LiClO₄·H₂O in #15 by ML-hybrid DFT (HSE06) → high-frequency dielectric constant ε∞ 2.23
amorphous Si77Nb13Zr10 oxynitride with 37% N by ML-r2SCAN with HSE06's shift (remark: a learned potential made the glass; this method failed a lab check) → estimated Tauc gap energy ET 3.56 eV
antimony(0001) bonded to pseudobrookite-structured tantalum(V) nitride (110) by ML-r2SCAN+rVV10 (remark: this method failed a lab check) → reversible work per unit area to separate the interface into two free surfaces 0.48 J/m^2
Ag₂HgGeS₄ in #7, yttrium dopant on a mercury site (Y_Hg) by ML-DD-RSH-CAM (remark: further charges may be stable) → (0/+1) charge transition level above the VBM 1.94 eV
Cs8In11I in R-3c by ML-r2SCAN+rVV10 → estimated band gap 0.69 eV
BiMo₈H₈RuBrO₅ in #82 by ML-r2SCAN+rVV10 → G 31.8 GPa
TlCu₆S₄ in #139, (213) facet by ML-DFT (r2SCAN) → electron work function 4.98 eV
Al₄Ga₂Co₃Si₁₈ in #156 by ML-DFT (r2SCAN) → bulk elastic modulus 112 GPa
tantalum carbide (100)/ML platinum ditelluride junction by ML-r2SCAN+rVV10 with HSE06 band edges (remark: this method failed a lab check) → Schottky barrier to the conduction band 0.53 eV
hafnium tetrachloride (HfCl₄) in #13, at 300 kelvin by ML-r2SCAN+rVV10 → lattice thermal conductivity without isotope scattering 0.83 W m⁻¹ K⁻¹
Mg₃PtS₄ in #154 by ML-DFT (r2SCAN) → electron effective mass 0.67 m₀
F impurity in Cu at T = 550 K by ML-DFT (r2SCAN) → grain boundary segregation free energy -0.96 eV